Estimates, from a fitted model

For each compound: ML-estimated static dielectric constant; ML-estimated total thermal conductivity [W/(m K)]
KV3O5, 16 4.42
Nd2S2O9, 11 2.52
Sr5Ta1.87Nb2.13O15 (#164), 37 1.51
KCuMoO4, 6.9 1.41
Sr3Yb2TeO5 (#123), 17 2.67
CaCu1.2Zn1.8Ti4O12, 110 2.33
Sr3Nb2ZnS9, 28 0.77
PRhO4, 6.8 12.2
BaCa4Au2O8, 13 2.31
TbLuO3, 21 2.62
CaSrNbF9, 7.4 1.32
BaPtTeO6, 10 4.55
Tl4Cd4HgSe6S5, 18 0.54
SiAsSbCl4O, 10 0.84
Pb0.06Cd0.94F2, 9 2.61
Ti3InN3O3, 45 4.39